# Predictions of a model fitted to DFT for possibly hypothetical materials (not calculations)

Ca₂CeO₄(1 1 1) surface (space group Pbam) | ML-r²SCAN | ionization potential 4.71 eV
diantimony trisulfide(0 0 1) surface (space group Pnma) | ML-r²SCAN+rVV10 | ionization potential 5.74 eV
MgWN₂(0001) surface (space group P6₃/mmc) | ML-r²SCAN | ionization potential 3.55 eV
SrMgCl4 (space group I41/a), (101) surface | ML-r²SCAN | ionization potential 7.63 eV
Cs2MgI2F2 (space group I4/mmm), (213) surface | ML-r²SCAN+rVV10 | ionization potential 5.36 eV
RbCsTe(0 0 1) surface (space group P4/nmm) | ML-r²SCAN+rVV10 | ionization potential 3.13 eV
CaEuH₂Cl₂(1 0 0) surface (space group P4mm) | ML-r²SCAN+rVV10 | ionization potential 2.69 eV
SiSn2MoAu4S12 (space group Imm2), (010) surface | ML-r²SCAN+rVV10 | ionization potential 5.80 eV
Ra₂Bi₂O₂Te₃(3 1 1̄) surface (space group C2/m) | ML-r²SCAN+rVV10 | ionization potential 4.49 eV
PbBi₂Ti₂O₉(1 0 5) surface (space group I4/mmm) | ML-r²SCAN | ionization potential 6.57 eV
Li₂MgCl₄(1 0 1) surface (space group Imma) | ML-r²SCAN | ionization potential 7.37 eV
Ac₃La₂Bi₁₀At₅O₂₀(1 1 2) surface (space group C2/c) | ML-r²SCAN | ionization potential 4.90 eV
Sc₇FeO₁₂(112̄3) surface (space group R3̄) | ML-r²SCAN | ionization potential 5.33 eV
CaCdSiO₄(213̄0) surface (space group P6₃mc) | ML-r²SCAN | ionization potential 5.47 eV
GaCrS₃(101̄0) surface (space group P31c) | ML-r²SCAN+rVV10 | ionization potential 5.97 eV
BaSiP2 (space group I-42d), (110) surface | ML-r²SCAN | ionization potential 3.97 eV
zircon-type samarium orthovanadate(1 0 0) surface | ML-r²SCAN (remark: 4f levels left out) | ionization potential 7.48 eV
BiW₂Se₃SBr₂Cl(0 0 1) surface (space group P1̄) | ML-r²SCAN | ionization potential 5.62 eV
hafnyl sulfate(1 0 0) surface (space group P4/n) | ML-r²SCAN+U+rVV10 | ionization potential 8.61 eV
Bi₃ScO₆(213̄4) surface (space group R3̄) | ML-r²SCAN | ionization potential 4.72 eV
Rb₃InAs₂(0 1 0) surface (space group Ibam) | ML-r²SCAN+rVV10 | ionization potential 2.10 eV
Os₂Te₃Se(0 0 1) surface (space group P2₁) | ML-r²SCAN | ionization potential 4.89 eV
Cs2TcF6 (space group P-3m1), (0001) surface | ML-r²SCAN | ionization potential 4.96 eV
ZnGa₄Sb₄S(112̄0) surface (space group R3m) | ML-r²SCAN+rVV10 | ionization potential 4.87 eV